Machine-learning estimates, not calculations

According to ML-estimated r2SCAN+rVV10, Fd-3m LaPt2(100) on P-3m1 Mg3Sb2(0001) (remark: this method failed a lab check: work of separation) has an ideal work of separation (W_sep) of 2 J/m2.
At the ML-estimated r2SCAN+rVV10 level, Cu(111) on top of ScPO4(100) (remark: this method failed a lab check: a work of adhesion's change between two substrates) shows a separation work of 0.7 J/m2.
At the ML-estimated r2SCAN+rVV10 level, the monoclinic TaTe2(20-1)/hexagonal CuS(0001) interface shows an ideal work of separation (W_sep) of 0.9 J/m2.
At the ML-estimated r2SCAN+rVV10 level, the tetragonal Ba2ZnN2(101)/tetragonal SrWO4(101) interface shows an ideal work of separation (W_sep) of 0.8 J/m2.
According to ML-estimated r2SCAN+rVV10, R-3m B13C2(01-12) on Cmc21 Ca3Ti2O7(100) (remark: this method failed a lab check: work of separation) has an ideal work of separation (W_sep) of 1.9 J/m2.
According to ML-estimated r2SCAN+rVV10, P213 RhSi(111) on P6/mmm NdGa2(0001) has an ideal work of separation (W_sep) of 3.4 J/m2.
According to ML-estimated r2SCAN+rVV10, the cubic YSb(100)/triclinic HfZrO4(110) [baddeleyite (110)] interface (remark: this method failed a lab check: work of separation) has an ideal work of separation (W_sep) of 1 J/m2.
According to ML-estimated r2SCAN+rVV10, the trigonal CaCd2Sb2(10-11)/tetragonal Bi2O2Te(112) interface has an ideal work of separation (W_sep) of 0.7 J/m2.
At the ML-estimated r2SCAN+rVV10 level, the rhombohedral RbSmO2(0001)/monoclinic V2O5(001) interface shows an ideal work of separation (W_sep) of 1.2 J/m2.
At the ML-estimated r2SCAN+rVV10 level, the cation-ordered rock-salt Li3NbO4(100)/tetragonal BiOF(001) interface shows an ideal work of separation (W_sep) of 0.6 J/m2.
At the ML-estimated r2SCAN+rVV10 level, the cubic Ti2C(111)/rhombohedral MoS2(0001) interface (remark: this method failed a lab check: work of separation) shows an ideal work of separation (W_sep) of 3.4 J/m2.
According to ML-estimated r2SCAN+rVV10, the cubic TaN(100)/anti-ThCr2Si2-type La2BiO2(101) interface has an ideal work of separation (W_sep) of 1.3 J/m2.
At the ML-estimated r2SCAN+rVV10 level, the tetragonal MoO2(001)/fcc Pb(100) interface shows an ideal work of separation (W_sep) of 1 J/m2.
According to ML-estimated r2SCAN+rVV10, the tetragonal HfH2(112)/cubic HfC(100) interface has an ideal work of separation (W_sep) of 3 J/m2.
According to ML-estimated r2SCAN+rVV10, I41/amd Sn(110) on Fm-3m Ir2P(100) has an ideal work of separation (W_sep) of 3.8 J/m2.
At the ML-estimated r2SCAN+rVV10 level, the hexagonal LaZn5(10-10)/rhombohedral Y2C(0001) interface shows an ideal work of separation (W_sep) of 2.4 J/m2.
At the ML-estimated r2SCAN+rVV10 level, Sn(100) on top of MgAl2O4(001) (remark: this method failed a lab check: a work of adhesion's change between two substrates) shows a separation work of 0.5 J/m2.
According to ML-estimated r2SCAN+rVV10, the zircon-type YVO4(100)/trigonal PtS2(0001) interface has an ideal work of separation (W_sep) of 0.4 J/m2.
According to ML-estimated r2SCAN+rVV10, the rhombohedral InBO3(10-11)/orthorhombic Ca3VN3(100) interface has an ideal work of separation (W_sep) of 2.1 J/m2.
According to ML-estimated r2SCAN+rVV10, the monoclinic Ni3Sn4(20-1)/α-V3S(101) interface has an ideal work of separation (W_sep) of 2.8 J/m2.
At the ML-estimated r2SCAN+rVV10 level, Pm-3m PbTiO3(100) on Fd-3m ZnAl2O4(100) shows an ideal work of separation (W_sep) of 2.4 J/m2.
At the ML-estimated r2SCAN+rVV10 level, the hexagonal TiB2(0001)/rock-salt InTe(100) interface shows an ideal work of separation (W_sep) of 2.9 J/m2.
At the ML-estimated r2SCAN+rVV10 level, the monoclinic MgMoO4(110)/hexagonal BeO(10-10) interface shows an ideal work of separation (W_sep) of 0.7 J/m2.
According to ML-estimated r2SCAN+rVV10, the tetragonal LuPO4(110)/cubic CuBr(110) interface has an ideal work of separation (W_sep) of 0.2 J/m2.
According to ML-estimated r2SCAN+rVV10, the rhombohedral SrCN2(01-12)/SiO2(100) (P4_12_12) interface has an ideal work of separation (W_sep) of 2.2 J/m2.
According to ML-estimated r2SCAN+rVV10, the tetragonal Cs2HgO2(001)/β-ThCl4(001) interface has an ideal work of separation (W_sep) of 0.3 J/m2.
According to ML-estimated r2SCAN+rVV10, the bcc Li(111)/hexagonal Na3P(0001) interface (remark: this method failed a lab check: work of separation) has an ideal work of separation (W_sep) of 0.9 J/m2.
At the ML-estimated r2SCAN+rVV10 level, the orthorhombic antiperovskite Ba3GeO(010)/rock-salt CdO(100) interface shows an ideal work of separation (W_sep) of 1 J/m2.
According to ML-estimated r2SCAN+rVV10, the hexagonal Zr3Al3C5(0001)/tetragonal AgInSe2(103) interface (remark: this method failed a lab check: work of separation) has an ideal work of separation (W_sep) of 1.7 J/m2.
According to ML-estimated r2SCAN+rVV10, Al3Sc(111) on top of N-terminated tungsten carbide-structured TaN(10−12) (remark: this method has passed no lab check, and failed one on pairs that react) has a separation work of 2.9 J/m2.
At the ML-estimated r2SCAN+rVV10 level, P-6m2 TaN(10-11) on Fd-3m YIr2(100) shows an ideal work of separation (W_sep) of 3.9 J/m2.
According to ML-estimated r2SCAN+rVV10, Fm-3m Co2MnGe(110) on Fm-3m NaI(110) (remark: this method failed a lab check: work of separation) has an ideal work of separation (W_sep) of 0.6 J/m2.